* BaTiO3/BaZr0.5Sn0.5O3 heterostructure, strained to KTa0.5Nb0.5O3 (001): an ML model of a dielectric-dependent hybrid + SOC (remark: this method failed a lab check) E_c(BaZr0.5Sn0.5O3) - E_c(BaTiO3) 2.8 eV
* NaNbO3/K0.5Ag0.5SbO3 heterostructure, strained to LaAlO3 (001): an ML model of a dielectric-dependent hybrid + SOC (remark: this method failed a lab check) E_c(K0.5Ag0.5SbO3) - E_c(NaNbO3) -1.5 eV
* LaGa0.75Sc0.25O3/KNbO3 heterostructure, strained to CaZrO3 (001): an ML model of a dielectric-dependent hybrid + SOC (remark: this method failed a lab check) E_c(KNbO3) - E_c(LaGa0.75Sc0.25O3) -3.4 eV
* La0.5Bi0.5Al0.5Sc0.5O3/La0.5Y0.5Al0.5Sc0.5O3 heterostructure, strained to KNbO3 (001): an ML model of a dielectric-dependent hybrid + SOC (remark: this method failed a lab check) E_c(La0.5Y0.5Al0.5Sc0.5O3) - E_c(La0.5Bi0.5Al0.5Sc0.5O3) 1.9 eV
* Sr0.5Pb0.5HfO3/K0.5Na0.5Ta0.25Nb0.75O3 on KTaO3(001): an ML model of a dielectric-dependent hybrid + SOC (remark: this method failed a lab check) E_c(K0.5Na0.5Ta0.25Nb0.75O3) - E_c(Sr0.5Pb0.5HfO3) -1.6 eV
* β-Ga2O3/β-Al1.5Ga0.5O3 heterostructure, strained to β-Al0.5In0.25Ga1.25O3 (010): an ML model of a dielectric-dependent hybrid + SOC (remark: this method failed a lab check) E_c(β-Al1.5Ga0.5O3) - E_c(β-Ga2O3) 1.4 eV
* LaSc0.5Lu0.5O3/Ba0.5Sr0.5TiO3 on SrTiO3(001): an ML model of a dielectric-dependent hybrid + SOC (remark: this method failed a lab check) E_c(Ba0.5Sr0.5TiO3) - E_c(LaSc0.5Lu0.5O3) -3.2 eV
* β-Al1.25In0.5Ga0.25O3/β-Ga2O3 heterostructure, strained to β-Al1.25In0.25Ga0.5O3 (001): an ML model of a dielectric-dependent hybrid + SOC (remark: this method failed a lab check) E_c(β-Ga2O3) - E_c(β-Al1.25In0.5Ga0.25O3) -0.4 eV
* PbGeO3/NaSbO3 heterostructure, strained to GdScO3 (001): an ML model of a dielectric-dependent hybrid + SOC (remark: this method failed a lab check) E_c(NaSbO3) - E_c(PbGeO3) 0.7 eV
* KNbO3/LaAl0.5Sc0.5O3 on GdScO3(001): an ML model of a dielectric-dependent hybrid + SOC (remark: this method failed a lab check) E_c(LaAl0.5Sc0.5O3) - E_c(KNbO3) 3.4 eV
* SrZrO3/PbZr0.75Sn0.25O3 heterostructure, strained to LaIn0.25Y0.75O3 (001): an ML model of a dielectric-dependent hybrid + SOC (remark: this method failed a lab check) E_c(PbZr0.75Sn0.25O3) - E_c(SrZrO3) -1.4 eV
* β-In0.25Ga1.75O3/β-Al1.5Ga0.5O3 heterostructure, strained to β-Ga2O3 (010): an ML model of a dielectric-dependent hybrid + SOC (remark: this method failed a lab check) E_c(β-Al1.5Ga0.5O3) - E_c(β-In0.25Ga1.75O3) 1.7 eV
* Sr0.5Ca0.5TiO3/SrSnO3 heterostructure, strained to GdScO3 (001): an ML model of a dielectric-dependent hybrid + SOC (remark: this method failed a lab check) E_c(SrSnO3) - E_c(Sr0.5Ca0.5TiO3) 0.0 eV
* β-AlIn0.5Ga0.5O3/β-AlIn0.25Ga0.75O3 heterostructure, strained to β-Al0.25Ga1.75O3 (010): an ML model of a dielectric-dependent hybrid + SOC (remark: this method failed a lab check) E_c(β-AlIn0.25Ga0.75O3) - E_c(β-AlIn0.5Ga0.5O3) 0.6 eV
* SrZrO3/Ba0.5Pb0.5HfO3 on SrZr0.75Sn0.25O3(001): an ML model of a dielectric-dependent hybrid + SOC (remark: this method failed a lab check) E_c(Ba0.5Pb0.5HfO3) - E_c(SrZrO3) -0.8 eV
* β-Al1.25Ga0.75O3/β-Al0.5Ga1.5O3 heterostructure, strained to β-Ga2O3 (001): an ML model of a dielectric-dependent hybrid + SOC (remark: this method failed a lab check) E_c(β-Al0.5Ga1.5O3) - E_c(β-Al1.25Ga0.75O3) -0.7 eV